CaAlTePt6 [R3, No. 146]
functional: ML-r2SCAN
transverse elastic wave velocity v_t: 1.71 km/s

BaSrMo2W2O10 [Amm2]
functional: ML-r2SCAN
transverse elastic wave velocity v_t: 3.58 km/s

C24H24PdN6O8S2 [P-1, No. 2]
functional: ML-r2SCAN+rVV10
transverse elastic wave velocity v_t: 1.93 km/s

Ca2Fe2ZnIn3 [Cm]
functional: ML-r2SCAN
transverse elastic wave velocity v_t: 2.25 km/s

K3Ba2Cr3F17 [P31m, No. 157]
functional: ML-r2SCAN+U
transverse elastic wave velocity v_t: 2.21 km/s

ZrCo2Si3 [P6/mmm, No. 191]
functional: ML-r2SCAN
transverse elastic wave velocity v_t: 4.32 km/s

Ni6RhAu5 [Immm, No. 71]
functional: ML-r2SCAN
transverse elastic wave velocity v_t: 1.98 km/s

Ca5Mg13ScAg6 [P4/mmm, No. 123]
functional: ML-r2SCAN
transverse elastic wave velocity v_t: 2.31 km/s

Dy3Mg3N [Fd-3m, No. 227]
functional: ML-r2SCAN
transverse elastic wave velocity v_t: 2.66 km/s

Cu2PS4 [I-42m]
functional: ML-r2SCAN+rVV10
transverse elastic wave velocity v_t: 2.23 km/s

Hf12TiCr3Ge2C4 [Cmce]
functional: ML-r2SCAN
transverse elastic wave velocity v_t: 2.85 km/s

Fe2AuSi [P4/mmm]
functional: ML-r2SCAN
transverse elastic wave velocity v_t: 2.15 km/s

Nb2MnSi3 [P6_3/mmc, No. 194]
functional: ML-r2SCAN
transverse elastic wave velocity v_t: 4.57 km/s

Rb2Cd2Se2S [P21/c]
functional: ML-r2SCAN+rVV10
transverse elastic wave velocity v_t: 1.55 km/s

CaV2F6 [P-42m]
functional: ML-r2SCAN+U
transverse elastic wave velocity v_t: 2.69 km/s

TeMo3P3WSe4 [Imm2, No. 44]
functional: ML-r2SCAN+rVV10
transverse elastic wave velocity v_t: 2.57 km/s

Rh5CuB2 [Immm, No. 71]
functional: ML-r2SCAN
transverse elastic wave velocity v_t: 2.84 km/s

HfRh2Ga2 [P4/mbm, No. 127]
functional: ML-r2SCAN
transverse elastic wave velocity v_t: 2.48 km/s

BaCa2As2O8 [R-3]
functional: ML-r2SCAN
transverse elastic wave velocity v_t: 2.85 km/s

Zr2Cu2Al [Cmmm, No. 65]
functional: ML-r2SCAN
transverse elastic wave velocity v_t: 2.67 km/s

MgTh5N6 [C2/m]
functional: ML-r2SCAN
transverse elastic wave velocity v_t: 2.83 km/s

Ti2GaCo6B7 [P2, No. 3]
functional: ML-r2SCAN
transverse elastic wave velocity v_t: 4.69 km/s

Si5Hg2Ge2As5 [P3, No. 143]
functional: ML-r2SCAN
transverse elastic wave velocity v_t: 2.12 km/s

Sr2Zn3Ge [Cm, No. 8]
functional: ML-r2SCAN
transverse elastic wave velocity v_t: 2.34 km/s

Au2ZrS3 [C2/m, No. 12]
functional: ML-r2SCAN+rVV10
transverse elastic wave velocity v_t: 1.35 km/s

AlInOs [Fm-3m, No. 225]
functional: ML-r2SCAN
transverse elastic wave velocity v_t: 2.48 km/s

Ca6Y3ScCuAg3 [P1, No. 1]
functional: ML-r2SCAN
transverse elastic wave velocity v_t: 1.97 km/s

Ac3Zr3Mo7O20 [P1, No. 1]
functional: ML-r2SCAN
transverse elastic wave velocity v_t: 2.91 km/s

Mg5InS4 [I4/m, No. 87]
functional: ML-r2SCAN
transverse elastic wave velocity v_t: 3.34 km/s

W2Pt5Cu2 [I4/mmm]
functional: ML-r2SCAN
transverse elastic wave velocity v_t: 2.40 km/s

TiNiPdGa [F-43m]
functional: ML-r2SCAN
transverse elastic wave velocity v_t: 1.89 km/s

NbVTeSe8 [P4/m, No. 83]
functional: ML-r2SCAN+rVV10
transverse elastic wave velocity v_t: 1.66 km/s